Rough figures, taken from calculations and perturbed at random.

Here the segregation energy (from the interior of GaAs) for Ge substituting for Ga or In at the In0.5Ga0.5P/GaAs(001) interface (at a coverage of 1.56 × 10¹⁴ atoms cm⁻²) is given by approximate DFT-r2SCAN as about -0.1 eV.
Turning to a fluorine vacancy neighboring an yttrium dopant on a calcium site in CaF2 (Fm-3m) (remark: at or just beyond a band edge in HSE06), the approximate PBE0 transition level below conduction band (-1/-2) amounts to about 0.79 eV.
Approximate DFT-HSE06 predicts the segregation energy (from the interior of Si) for Bi in place of Ge or Si at the interface of Ge on Si(110) (1.59×10¹⁴ per cm²) to be about 0.00 eV.
Checked the approximate PBE0 transition level above valence band (+1/0) for Mg on Si's site next to P on Si's site in alpha-quartz SiO2 (P3221) (remark: the host may rearrange around Mg_Si–P_Si(+1)) and got 1.61 eV.
The predicted migration barrier (within the (0 0 1) plane) for diffusion of interstitial cobalt in InGaAs2 (P-4m2, ordered zinc-blende, q = +1, unpaired electrons: 2) (remark: The search reached its limit of time before it had tried every likely hop, so a lower path is likelier than usual), using approximate DFT-r2SCAN, is 0.2 eV.
Entry for In migration by the interstitial mechanism in TiO2 (I41/amd, anatase, charge +3): approximate DFT-r2SCAN migration barrier (in all three dimensions) = 1.24 eV.
If approximate HSE06 + SOC is used for GaAs0.375P0.625/In0.125Al0.875As0.875P0.125 on GaAs0.75P0.25(001), the resulting electron barrier from the first layer into the second is about -0.17 eV.
Question: For a nitrogen vacancy in beta-Si3N4 (P63/m), what is the metastable transition level above valence band (+3/+2) in approximate DFT-r2SCAN? Answer: 0.43 eV.
